# Estimates from a network trained on simulations for possibly hypothetical materials (not calculations)

When the In0.0625Ga0.9375Sb/InP heterojunction, strained to InAs (001) is calculated with ML-HSE06 + SOC (remark: this method failed a lab check), the valence band offset of In0.0625Ga0.9375Sb with respect to InP is 0.89 eV.